crystal & symmetry & method & unscreened Drude ħω_p [eV] \\
\hline
BaMg$_2$Ag$_3$ & P4/mmm & ML-r2SCAN meta-GGA & 5.4 \\
ZnIn$_{12}$Cu$_2$Ag$_3$ & P4/mmm & ML-r2SCAN meta-GGA & 7.0 \\
NbV$_6$W$_5$ & P$\bar{6}$ & ML-r2SCAN meta-GGA & 6.2 \\
Pd$_3$CuGe$_2$ & Ibam & ML-r2SCAN meta-GGA & 4.9 \\
ZnGa$_3$ & Pm$\bar{3}$m & ML-r2SCAN meta-GGA & 10.3 \\
CsCaMg2Sr4 & P-6 & ML-r2SCAN meta-GGA & 2.2 \\
Y$_9$Ca$_3$C$_2$ & P$\bar{3}$m1 & ML-r2SCAN meta-GGA & 1.5 \\
Sc$_6$In$_3$Cu$_{12}$Sn$_2$Au$_5$ & P4$_2$mc & ML-r2SCAN meta-GGA & 4.2 \\
Ca$_2$Au$_7$Al & P$\bar{4}$m2 & ML-r2SCAN meta-GGA & 4.9 \\
Ca2Mg3Mn2 & C2/m & ML-r2SCAN meta-GGA & 3.2 \\
Ti$_3$Ru$_2$PtAu$_{16}$ & P2$_1$/c & ML-r2SCAN meta-GGA & 3.0 \\
HfFeSi$_{11}$ & C2/m & ML-r2SCAN meta-GGA & 2.4 \\
Mg$_6$GaBi & Amm2 & ML-r2SCAN meta-GGA & 5.5 \\
Tm$_2$NiSi$_3$ & Fmmm & ML-r2SCAN meta-GGA & 3.7 \\
rhombohedral Zr2CeSe (zirconium cerium selenide) & R-3m & ML-r2SCAN meta-GGA & 2.8 \\
Th2Hg & I4/mcm & ML-r2SCAN meta-GGA & 4.0 \\